Predictions of a model fitted to DFT for real and hypothetical materials:

| compound | space group | theory | remark | result |
|---|---|---|---|---|
| amorphous Si₀.₈₂Sc₀.₁₄Ta₀.₀₄OxNy (N/(N+O) = 0.36) | - | an ML model of a learned potential | - | density 3.01 g/cm^3 |
| CdTe(111)A covered by CuBr(110), coincidence cell 3 | - | ML-r2SCAN+rVV10 | this method failed a lab check | work of interfacial separation 0.40 J m⁻² |
| amorphous Ta₀.₅₆Ba₀.₄₄O₁.₈₄ | - | ML-r2SCAN+rVV10 | a learned potential made the glass | density 6.70 g/cm^3 |
| Cu₄Ca₆O₁₂Ir | No. 149 | ML-r2SCAN meta-GGA | - | electronic dielectric constant 5.55 |
| amorphous Y92La8 oxide | - | ML-r2SCAN+rVV10 | a learned potential made the glass | formation energy per atom -3.77 eV/atom |
| amorphous Ge₂₆Ni₆₀Pt₁₄ (ρ = 2.841 g/cm³) | - | ML-r2SCAN meta-GGA | a learned potential made the glass | DC dielectric constant 17.0 |
| film of NiTe₂(0001) on HfSiO₄(110) | - | ML-r2SCAN+rVV10 with HSE06 band edges | this method failed a lab check | ΦBn 2.63 eV |
| LaIn₂₀As₁₆Ru | No. 81 | ML-r2SCAN+rVV10 | - | estimated bandgap energy 0.00 eV |